Estimates for ideal, clean interfaces

cubic NbO(100) covered by cubic Pt(110) / ML-estimated r²SCAN+rVV10 / interface separation energy: 4.89 J/m²
P42/m PdS(110) on I4/mmm Ba2PbO4(110) / ML-estimated r²SCAN+rVV10 / interface separation energy: 0.76 J/m²
hexagonal AuSn(10-10) covered by trigonal Ta2C(0001) / ML-estimated r²SCAN+rVV10 / interface separation energy: 3.27 J/m²
orthorhombic CoGe2(110) covered by trigonal IrGe4(0001) / ML-estimated r²SCAN+rVV10 / interface separation energy: 2.67 J/m²